crystal, method, remark, conduction band step from the first layer to the second layer [eV]
"InxGa1−xSb (x = 0.1875)/CdxMg1−xTe (x = 0.5625) heterostructure, coherently strained to (001)-oriented In0.875Al0.125As", ML-HSE06 + spin-orbit coupling, this method failed a lab check, 0.4